Properties predicted by machine learning for possibly hypothetical materials:

When Au3In on 6H-SiC(0001) is calculated with ML-r2SCAN with HSE06 band edges (remark: this method failed a lab check), the electron barrier is 1.29 eV.
When the NbPd3/CdTe(110) interface is calculated with ML-r2SCAN with HSE06 band edges (remark: this method failed a lab check), the electron barrier is 0.13 eV.
When NbCrN on Si(110) is calculated with ML-r2SCAN with HSE06 band edges (remark: this method failed a lab check), the electron barrier is 0.44 eV.
We ran ML-r2SCAN with HSE06 band edges on the LaCu2/Si(100) interface (remark: this method failed a lab check) and found that its electron barrier is 0.20 eV.
When the V3Sb/AlN(000-1) interface is calculated with ML-r2SCAN with HSE06 band edges (remark: this method failed a lab check), the electron barrier is 2.16 eV.
When the MoNi4/Ge(111) interface is calculated with ML-r2SCAN with HSE06 band edges (remark: this method failed a lab check), the electron barrier is 0.62 eV.
When the PtSn2/6H-SiC(0001) interface is calculated with ML-r2SCAN with HSE06 band edges (remark: this method failed a lab check), the electron barrier is 1.28 eV.
When the Mg5Ga2/Ge(111) interface is calculated with ML-r2SCAN with HSE06 band edges (remark: this method failed a lab check), the electron barrier is 0.54 eV.
We ran ML-r2SCAN with HSE06 band edges on the PdTe2/SiGe(100) interface (remark: this method failed a lab check) and found that its electron barrier is 0.65 eV.
When Ti3Sb on ZnO(000-1) is calculated with ML-r2SCAN with HSE06 band edges (remark: this method failed a lab check), the electron barrier is -0.09 eV.
We ran ML-r2SCAN with HSE06 band edges on the NbB2/4H-SiC(000-1) interface (remark: this method failed a lab check) and found that its electron barrier is 0.47 eV.
We ran ML-r2SCAN with HSE06 band edges on the Hf3Si2/AlGaN2(000-1) interface (remark: this method failed a lab check) and found that its electron barrier is 1.66 eV.